Properties predicted by machine learning (not calculations).

When Cd2AlPaO6 (P21/c) is calculated with ML-r2SCAN, the K_0 is 182 GPa.
We ran ML-r2SCAN on the (211) surface plane of tetragonal ditantalum boride (Ta2B) (No. 140) and found that its γ_surf is 3.25 J/m^2.
When a-Ni-W-Co (38 at.% W and 3 at.% Co, balance Ni) is calculated with ML-r2SCAN (remark: a learned potential made the glass; the modulus is about 15% above a fully relaxed glass's), the Young's modulus (Y) is 176 GPa.
When orthorhombic AgGa11Lu15Pt(110) (No. 62) is calculated with ML-r²SCAN+rVV10, the vacuum work function is 3.72 eV.
We ran ML-HSE06 with spin–orbit coupling on the In0.4375Ga0.5625As0.875P0.125/In0.0625Al0.25Ga0.6875As0.5P0.5 heterojunction, (001) orientation, at the in-plane lattice constant of InP (remark: this method failed a lab check) and found that its conduction band offset E_c(In0.0625Al0.25Ga0.6875As0.5P0.5) − E_c(In0.4375Ga0.5625As0.875P0.125) is 0.52 eV.
When non-crystalline tellurium niobium potassium oxide (Te0.82Nb0.09K0.09O1.91) is calculated with ML-r2SCAN (remark: a learned potential made the glass), the static dielectric constant is 24.4.
We ran ML-HSE06 with spin–orbit coupling on the SiGe (Ge fraction 0.875)/SiGe (Ge fraction 0.375) heterojunction, (001) orientation, at the in-plane lattice constant of Si0.5Ge0.5 (remark: this method failed a lab check) and found that its conduction band offset E_c(Si0.625Ge0.375) − E_c(Si0.125Ge0.875) is -0.32 eV.
We ran ML-r²SCAN+rVV10 with HSE06 band edges on the HfSiS/InSe monolayer contact (remark: this method failed a lab check) and found that its n-type Schottky barrier height is 0.63 eV.
When tetragonal CoFe2NRh (No. 123) is calculated with ML-r2SCAN, the elastic shear modulus is 87 GPa.
We ran ML-r²SCAN+D3 on non-crystalline Te-As-Ge-Sb (9 at.% As, 6 at.% Ge and 3 at.% Sb, balance Te) (remark: a learned potential made the glass) and found that its formation energy E_f is 0.10 eV atom⁻¹.
We ran ML-r²SCAN+D3 on non-crystalline Te-Sb-Se-Si (18 at.% Sb, 16 at.% Se and 7 at.% Si, balance Te) (remark: a learned potential made the glass) and found that its formation energy E_f is -0.03 eV atom⁻¹.
We ran ML-r²SCAN with HSE06 band edges on an Al substitutional on Sn (Al(Sn)) in trigonal stannic oxide (SnO2) (No. 152) (remark: further charges may be stable) and found that its acceptor ionization energy (0/−1) is 1.80 eV.
We ran ML-r²SCAN+rVV10 on Cr(110) on Pt-ended PtCoO2(0001) (delafossite structure) (remark: this method failed a lab check) and found that its work of separation is 5.97 J/m^2.
When monoclinic Ni2PdS6Te (No. 11) is calculated with ML-r²SCAN+U, the formation energy per atom is -0.30 eV atom⁻¹.
When monoclinic Te4TiZn2 (No. 15) is calculated with ML-r²SCAN+rVV10, the elastic shear modulus is 19.9 GPa.
We ran ML-r²SCAN+U on double perovskite YNMO and found that its mean linear CTE at room temperature is 7.9 10⁻⁶/K.